Rough figures, taken from calculations and perturbed at random

* Y2O3 in Ia-3, interstitial Cl diffusion, bixbyite, charge -1: approximate r2SCAN migration energy (in all three dimensions) 1.88 eV
* HfO2 in Pca21, As_i [+5], polar orthorhombic: approximate HSE06 migration barrier (along [0 0 1]) 2.59 eV
* Al2O3 in R-3c, interstitial palladium diffusion, corundum, charge 0: approximate r2SCAN migration barrier (within the (0 0 1) plane) 2.13 eV
* ZrSiO4, Cr(i) [+3], zircon-type, unpaired electrons: 3: approximate r2SCAN migration barrier (along [0 0 1]) 1.23 eV
* GeO2 in P3121, nitrogen migration by the vacancy mechanism, α-quartz, on O's site, paired with a vacancy of O, charge +1: approximate r2SCAN (remark: r2SCAN's barrier changed by -0.34 eV from the smaller supercell to the larger, so it may not be converged in the cell's size; In r2SCAN a form with the empty site further from the guest, or the host further rearranged, lies up to 1.4 eV below the lowest compact form; The r2SCAN search in 243 sites also met a path whose top is at only about 2.0 eV) activation energy for migration (in all three dimensions) 3.23 eV
* YF3, -1 state of Br interstitial, orthorhombic: approximate HSE06 hopping barrier for long-range diffusion (within the (1 0 0) plane) 0.97 eV
* SiC, substitutional Te on the Si sublattice diffusing with a Si vacancy in the +1 charge state, 3C, unpaired electrons: 1: approximate r2SCAN migration energy (in all three dimensions) 5.36 eV